A fitted model's guesses for known or invented materials

With ML-r2SCAN, we obtain for SrCuMnSe3 (P21/m) a bulk resistivity at room temperature of 130 μΩ cm.